{"compound": "IrSb", "space_group": "P63/mmc", "system": "(10-10) surface", "method": "ML-RPBE", "RPBE-calculated hydrogen adsorption energy ΔE_H* [eV]": -0.37}
{"compound": "amorphous Y₂O₃-Al₂O₃-SiO₂ (molar ratio 39.5:28.6:31.9)", "method": "an ML model of a learned potential", "ρ_mass [g/cm3]": 4.00}
{"compound": "RuAl(110)/KMgF₃(110) stack", "method": "ML-r2SCAN+rVV10", "remark": "this method failed a lab check", "interfacial work of separation [J/m²]": 0.59}
{"compound": "Re", "space_group": "P6₃/mmc, #194", "system": "dilute limit of Ru doping", "method": "ML-r²SCAN", "solution energy referenced to the solute's elemental chemical potential [eV]": -0.37}
{"compound": "Zr4V2Ir3Re3", "space_group": "R-3m", "system": "(01-15) surface", "method": "ML-r²SCAN", "E_surf [J/m²]": 2.87}
{"compound": "amorphous Hf91Ge9 oxide", "method": "ML-r2SCAN with HSE06's shift", "remark": "a learned potential made the glass; this method failed a lab check", "estimated optical gap E_opt from Tauc extrapolation [eV]": 5.38}
{"compound": "BaB₂F₈", "space_group": "C2/m, #12", "system": "K replacing Ba (KBa)", "method": "ML-HSE06", "remark": "further charges may be stable", "trap level Et − Ev (-/0) [eV]": 1.33}
{"compound": "thallium vanadium oxide TlVO₃", "space_group": "R3c, #161", "method": "ML-r²SCAN", "r2SCAN-calculated ε_inf": 6.45}